Surrogate-model predictions for known or invented materials (not simulated directly):

Within ML-HSE06 hybrid DFT, non-crystalline 76.2SiO2-19Y2O3-4.8TiO2 (mol%) (remark: a learned potential made the glass) is found to have a predicted Eg including tail states of 5.1 eV.
An O vacancy (V_O) in orthorhombic RbFeSiO4 in Pna2_1, No. 33 was studied in ML-HSE06 hybrid DFT (remark: further charges may be stable), where its (+/0) charge transition level above the VBM equals 2.2 eV.
Hg0.625Mg0.375Te/MgSe on CdTe(110) was studied in ML-HSE06 with spin–orbit coupling (remark: this method failed a lab check), where its band offset CBM(MgSe) − CBM(Hg0.625Mg0.375Te) equals 0.6 eV.
Within ML-r²SCAN+U, monoclinic CuNiCoFeO4 in P2_1/c, No. 14 is found to have a mean linear CTE at 300 K of 7 ×10⁻⁶ K⁻¹.
the (0001) trigonal BaMnTeO6 surface in P312, No. 149 (from the bulk band edges) was studied in ML-r2SCAN meta-GGA, where its IP equals 3.9 eV.
Within ML-r2SCAN meta-GGA, non-crystalline 26.7La2O3-23.3Ta2O5-22.4Bi2O3-27.6TiO2 (mol%) (remark: a learned potential made the glass) is found to have a static dielectric constant of 24.
Within ML-r2SCAN meta-GGA, a neutral O vacancy (V_O) in orthorhombic Gd2CrSbO7 in Imma, No. 74 (O-rich) is found to have an energy of formation of 4.0 eV.
Ta2Co on AlN(0001) was studied in ML-r2SCAN meta-GGA, where its interfacial energy σ equals 2.7 J/m^2.
Within ML-HSE06 with spin–orbit coupling, the interface of InxGa1−xP (x = 0.375) with In0.3125Al0.6875As0.625P0.375 on GaAs(001) (remark: this method failed a lab check) is found to have a band offset CBM(In0.3125Al0.6875As0.625P0.375) − CBM(In0.375Ga0.625P) of 0.0 eV.
Within ML-DFT-LDA, monoclinic Mn2V3Al4 in C2/m, No. 12 is found to have a formation energy per atom of -0.3 eV atom⁻¹.
Within ML-r2SCAN meta-GGA, the (110) monoclinic RhNb3O10 surface in Pm, No. 6 (from the bulk band edges) is found to have an IP of 6.8 eV.
Mg3SnTe4 in P4/mmm was studied in ML-HSE06 hybrid DFT, where its formation energy per atom equals -0.8 eV atom⁻¹.
Ti3AlC2 on InP(001) was studied in ML-r²SCAN with HSE06 band edges (remark: this method failed a lab check), where its n-type SBH equals 0.2 eV.
Within an ML model of a dielectric-dependent hybrid with spin–orbit coupling, the interface of BaHfxTi1−xO3 (x = 0.75) with sodium tantalate on K0.5Ag0.5TaO3(001) (remark: this method failed a lab check) is found to have a band offset CBM(NaTaO3) − CBM(BaHf0.75Ti0.25O3) of -0.3 eV.
Within ML-RPBE, the (101) monoclinic Ta7Si8Ge7 surface in Cm, No. 8 is found to have a *COOH adsorption energy ΔE from RPBE of -1.0 eV.
Within ML-HSE06 with spin–orbit coupling, the interface of Si1−xGex (x = 0.3125) with In0.1875Al0.8125As0.25Sb0.75 on GaSb(110) (remark: this method failed a lab check) is found to have a band offset CBM(In0.1875Al0.8125As0.25Sb0.75) − CBM(Si0.6875Ge0.3125) of 1.4 eV.